Values estimated by a neural network for real and hypothetical materials (not calculations):

KRb2Si3F15 (P21/m) was studied in ML-r2SCAN, where its ΔE_f with SOC equals -3.45 eV per atom.
Within ML-HSE06, Mn₂Sc₂O₃Se₂ (#139) is found to have a clamped-ion polarisability of 20.9 Å³ per formula unit.
Within ML-r2SCAN, Hf₄FeSi₃Ag₆ (#1) is found to have a 550 nm reflectance of 50.1 %.
Within ML-r2SCAN, Ti₆SiRh (#139) is found to have a reflectance at the dip of 48.1 %.